Machine-learning estimates, not calculations

surrogate HSE06 gives the Na_i defect as a nearest neighbour of Ca substituting for Al in θ-Al2O3 (C2/m) a neutral-state association energy of 6.43 eV. estimated HSE06 predicts that S on O's site next to W on Hf's site in HfO2 (Pca21) has a binding energy of the neutral pair of 0.7 eV.